Machine-learning estimates for possibly hypothetical materials:

When interstitial aluminum in AlGe3N5 [Cmc21] (growth conditions most conducive to defect formation) is calculated with ML-r2SCAN with HSE06 band edges (remark: further charges may be stable), the defect formation energy at mid-gap is 3.96 eV. When the In0.6875Ga0.3125As–GaAs heterointerface, coherently strained to (001)-oriented InP is calculated with ML-HSE06 + spin-orbit coupling (remark: this method failed a lab check), the valence band offset (In0.6875Ga0.3125As relative to GaAs) is -0.11 eV. We ran ML-r2SCAN with HSE06 band edges on the PtAl2/CdSe(10-10) metal-semiconductor junction (remark: this method failed a lab check) and found that its electron injection barrier is -0.12 eV. When glassy Hf17.1Al12.6Si11O27.2N32 is calculated with ML-r2SCAN+rVV10 (remark: a learned potential made the glass), the ΔE_f is -2.27 eV per atom. When the GaN–In0.1875Al0.8125N heterointerface, coherently strained to (0001)-oriented Al0.5625Ga0.4375N is calculated with ML-HSE06 + spin-orbit coupling (remark: this method failed a lab check), the conduction band offset (In0.1875Al0.8125N relative to GaN) is 0.26 eV. We ran ML-r2SCAN+rVV10 on the Zn(0001)/HfC(110) interface (remark: this method failed a lab check) and found that its separation work is 3.03 J m⁻². We ran ML-r2SCAN with HSE06 band edges on the TaRu/BP(001) metal-semiconductor junction (remark: this method failed a lab check) and found that its electron injection barrier is 1.20 eV. We ran ML-hybrid DFT (HSE06) on Co on Zr's site in Pb5ZrTi4O15 [Cmm2] (remark: further charges may be stable) and found that its (0/-) level relative to the valence band maximum is 0.18 eV. We ran ML-hybrid DFT (HSE06) on fluorine substituting for oxygen in O4RaW [I41/a] (remark: further charges may be stable) and found that its (+/0) level relative to the valence band maximum is 4.30 eV. When In0.875Al0.125As0.8125Sb0.1875/In0.6875Ga0.3125As0.5625Sb0.4375 on InP(001) is calculated with ML-HSE06 + spin-orbit coupling (remark: this method failed a lab check), the valence band offset (In0.875Al0.125As0.8125Sb0.1875 relative to In0.6875Ga0.3125As0.5625Sb0.4375) is -0.27 eV. We ran ML-r2SCAN on a learned potential's paths on calcium diffusion via vacancies in CaIn2Pd2 [I4/mmm] (path: the easiest) and found that its activation energy for migration is 1.83 eV. We ran ML-DFT (r2SCAN) on Ca2O12Re2TlV [I-4m2] and found that its m_h* is 3.7 m_0. We ran ML-DFT (r2SCAN) on Nb4Se8Y [P63/mmc] and found that its B_0 is 65 GPa. When the PbSnO3–Y0.5Bi0.5ScO3 heterointerface, coherently strained to (001)-oriented La0.5Bi0.5In0.5Lu0.5O3 is calculated with an ML model of a dielectric-dependent hybrid + spin-orbit coupling (remark: this method failed a lab check), the conduction band offset (Y0.5Bi0.5ScO3 relative to PbSnO3) is 1.29 eV. We ran ML-hybrid DFT (HSE06) on the (010) surface of Ag2TiO3 [Cmcm] (from the bulk band edges) and found that its IP is 6.43 eV. When a vacancy on the oxygen sublattice in BiHfO6Ta [Pna21] (growth conditions most conducive to defect formation) is calculated with ML-r2SCAN with HSE06 band edges (remark: further charges may be stable), the defect formation energy at mid-gap is 1.20 eV. We ran ML-r2SCAN with hybrid band edges on an a-Ti0.8Tm0.2O1.9/monolayer MoTe2 stack (remark: a learned potential made the glass; this method failed a lab check; 4f levels left out) and found that its conduction band offset (Ti0.8Tm0.2O1.9 relative to MoTe2) is 0.25 eV. When amorphous Te58Se20Nb15La7 oxide is calculated with ML-r2SCAN+rVV10 (remark: a learned potential made the glass), the mass per unit volume is 5.24 g/cm³. We ran ML-DFT (r2SCAN) on melt-quenched amorphous Mo-Ni-Ta (32 at.% Ni and 12 at.% Ta, balance Mo) (remark: a learned potential made the glass; the modulus is about 15% above a fully relaxed glass's) and found that its tensile modulus is 163 GPa. We ran ML-DFT (r2SCAN) on glassy hafnium silicon tantalum oxide (Hf0.46Si0.31Ta0.23O2.115) (remark: a learned potential made the glass) and found that its ε(0) is 12.0. When Bi3SbSi3 [P-1] is calculated with ML-r2SCAN+rVV10, the ΔE_f is 0.17 eV per atom. When glassy La36Ba5.9Al1.8Sc1.8O32.7N21.8 is calculated with ML-r2SCAN with HSE06's shift (remark: a learned potential made the glass; this method failed a lab check), the predicted Tauc bandgap E_g is 2.70 eV. When AuO28Ta3Y12 [P2] is calculated with ML-DFT (r2SCAN), the static k value is 19.3. When Ag12AlGa3V6Zn2 [P2/c] is calculated with ML-DFT (r2SCAN), the predicted energy gap is 0.00 eV. We ran ML-r2SCAN with hybrid band edges on an a-Sm0.9La0.1O1.5/GaN stack (remark: a learned potential made the glass; this method failed a lab check; 4f levels left out) and found that its conduction band offset (Sm0.9La0.1O1.5 relative to GaN) is 1.25 eV. We ran ML-DFT (r2SCAN) on NaBiS2 (sodium bismuth disulfide) [C2/c] and found that its B_0 is 33.8 GPa. We ran ML-DFT (r2SCAN) on Ba2CaO16SrY8 [P21212] and found that its m_h* is 4.1 m_0. We ran an ML model of a learned potential on amorphous Sb42As24S34 and found that its density (d) is 4.72 g/cm³. We ran ML-DFT (r2SCAN) on the (10-10) surface of Ca3MgRu2O9 [P63/mmc] and found that its IP is 4.38 eV. When Fd-3m LaRh2(100) on Pm-3m BaSnO3(110), fit 2 is calculated with ML-r2SCAN+rVV10 with HSE06 band edges (remark: this method failed a lab check), the electron injection barrier is -0.56 eV. When B12HfOs3Zr8 [Pmm2] is calculated with ML-r2SCAN, quasi-harmonic to first order, the mean linear thermal expansion coefficient at 300 K from r2SCAN is 5.6 10⁻⁶/K. When the Al0.875Ga0.125Sb–Hg0.1875Mg0.8125S0.4375Te0.5625 heterointerface, coherently strained to (001)-oriented InAs is calculated with ML-HSE06 + spin-orbit coupling (remark: this method failed a lab check), the conduction band offset (Hg0.1875Mg0.8125S0.4375Te0.5625 relative to Al0.875Ga0.125Sb) is -0.56 eV.